| formula | space group | case | functional | remark | result |
|---|---|---|---|---|---|
| TaOsS4 bilayer | - | - | ML-r²SCAN+rVV10 | this method failed a lab check | reversible work of separation per unit interface area 0.362 J/m² |
| orthorhombic Ni27Ga4In2Hf3 (110) | Cmc21 | - | an ML model of the study of adsorption in HSE06 (starting from r²SCAN's structures) | - | DFT-HSE06 adsorption energy of atomic fluorine -1.23 eV |
| monoclinic Ni3CuSi4 | P21/m | Cu_Ni + Ni_Cu antisite pair, charge: 0 | ML-r2SCAN | - | swap energy ΔE_swap for two nearby atoms 0.15 eV |
| tetragonal FeMo4B3 (111) | I4/mcm | - | ML-r2SCAN | - | E_surf 3.29 J/m² |
| rhombohedral Lu6TeO12 (0001) | R-3 | - | ML-r2SCAN | - | VBM depth below vacuum 6.30 eV |
| triclinic C13H13BrTa2O3 | P-1 | - | ML-r²SCAN+rVV10 | - | electron effective mass 9.6 m0 |
| Sc3RuC4/CdS (0001) Schottky junction | - | - | ML-r2SCAN | - | interface energy E_int -1.71 J/m² |
| monoclinic VGa20Y11O48 | C2 | - | ML-r2SCAN | - | hole effective mass 39 m0 |